Task: estimate the ML-r2SCAN+rVV10 shifted to the HSE06 gap result for Tl2BaClF5 (space group I4mm).
Answer: ordinary refractive index at 589 nm 1.79

Q: What does ML-r2SCAN+U shifted to the HSE06 gap give for RbNaMoF6 (space group P-31c)?
A: The ordinary refractive index at 589 nm is 1.46.